compound, symmetry, theory, estimated bandgap energy [eV]
La3Ti3Al2Ga2AgW4, "P4/nmm, tetragonal", ML-r2SCAN, 0.0
Y3ScMnGa, Cm, ML-r2SCAN, 0.0